Neural-network predictions for known or invented materials:

formula, theory, remark, average bond length d_avg [Å]
amorphous Co40Fe32B14Hf14, ML-r2SCAN, a learned potential made the glass, 2.56
amorphous Si49Sr38Al13 oxynitride with 36% N, ML-r2SCAN+rVV10, a learned potential made the glass, 2.18
"a-HfO2-TiO2-PbO-MgO (17 mol% TiO2, 17 mol% PbO and 8 mol% MgO, balance HfO2)", ML-r2SCAN+rVV10, a learned potential made the glass, 2.14
a-Si51Ni49, ML-r2SCAN, a learned potential made the glass, 2.46
a-In0.45Zn0.34Ga0.21O1.33, ML-r2SCAN+rVV10, a learned potential made the glass, 2.06
amorphous PbO-doped HfO2 (10 mol% PbO), ML-r2SCAN+rVV10, a learned potential made the glass, 2.14
"a-B2O3-WO3 (42.9 mol% B2O3, balance WO3)", ML-r2SCAN+rVV10, a learned potential made the glass, 1.66
amorphous WO3/In2O3-doped ZnO (15.1 mol% WO3 and 7.5 mol% In2O3), ML-r2SCAN+rVV10, a learned potential made the glass, 2.00